the KY3Cu2Te6 (20-1) surface [C2/m] was studied in an ML model of the study of adsorption in HSE06 (starting from r2SCAN's structures), where its adsorption energy of CO by HSE06 equals -0.49 eV.
Within ML-r²SCAN, zinc metatitanate [R3c] is found to have a mean linear thermal expansion at 300 K of 8.2 ppm/K.
Within ML-r2SCAN+rVV10, GeS(001) [Pnma] covered by TbAs(100) [Fm-3m] (remark: this method failed a lab check) is found to have a work of separation of 0.62 J/m².
Within ML-r2SCAN with HSE06 band edges, AuAl2 on top of Si(111) (remark: this method failed a lab check) is found to have an electron barrier of 0.74 eV.
Cu3Ag2Ga4 [C2/m] was studied in ML-r²SCAN, where its predicted band gap equals 0.00 eV.
Within ML-r²SCAN, V2AgAl [P4/mmm] is found to have a plasma frequency of 3.49 eV.
WGaAl4 [P6322] was studied in ML-r²SCAN, where its formation energy equals -0.15 eV per atom.
the Ca0.5Sr0.5SnO3/Pb0.5Sr0.5SnO3 interface, strained to NaNbO3 (001) was studied in an ML model of a dielectric-dependent hybrid + spin-orbit coupling (remark: this method failed a lab check), where its electron barrier from the first layer into the second equals -0.26 eV.
Within ML-HSE06 + spin-orbit coupling, In0.1875Al0.5Ga0.3125Sb/In0.4375Ga0.5625Sb on In0.25Al0.75As(001) (remark: this method failed a lab check) is found to have a hole barrier from the first layer into the second of -0.29 eV.
Within ML-r²SCAN, the K2AgAu (100) surface [Cmcm] is found to have a work function of 1.81 eV.
Within ML-r²SCAN, TiPt4Cu3 [P4/mmm] is found to have a bulk modulus of 217 GPa.
the Ti2MnAl (021) surface [Pmma] was studied in ML-r²SCAN, where its work function equals 4.17 eV.
PtCoO2 on top of InAlP2(001) was studied in ML-r2SCAN with HSE06 band edges (remark: this method failed a lab check), where its electron barrier equals 1.24 eV.
The (100) surface of Ba3Y2Si5B [Amm2] was studied in ML-r²SCAN, where its work function equals 2.15 eV.
BaPtP [P-6m2] was studied in ML-r2SCAN+rVV10, where its plasma frequency equals 4.69 eV.
the TiIr3Al2 (11-20) surface [P-3m1] was studied in ML-RPBE, where its adsorption energy of O by RPBE equals -0.98 eV.
NiUO4 [C2/c] was studied in ML-r²SCAN, where its mean electron effective mass equals 10.9 electron masses.
Ra2Eu3Si3H [Cm] was studied in ML-r2SCAN+rVV10, where its predicted band gap equals 0.00 eV.
Within ML-r2SCAN+rVV10, Cs6La2Bi5BSe12S3 [P-1] is found to have a mean electron effective mass of 0.61 electron masses.
Within ML-r2SCAN+rVV10 with HSE06 band edges, N on Te's site in Si3Sn2Te6Se4 [Cc] (in the growth that favours it most) (remark: further charges may be stable) is found to have a formation energy with Fermi level in mid gap of 2.61 eV.
amorphous Sb60Ga27Sn13 oxide was studied in ML-r²SCAN (remark: a learned potential made the glass), where its static dielectric constant equals 13.8.
YCr2As4PbO16 [P-3m1] was studied in ML-r2SCAN+U, where its predicted band gap equals 2.38 eV.
C6H3ONCl4 [P-1] was studied in ML-r2SCAN+rVV10, where its bulk modulus equals 13.0 GPa.
The (110) surface of La3V3Zn22Mo [I4/mmm] was studied in an ML model of the study of adsorption in HSE06+D4 (starting from r2SCAN's structures), where its adsorption energy of H by HSE06+D4 equals -0.85 eV.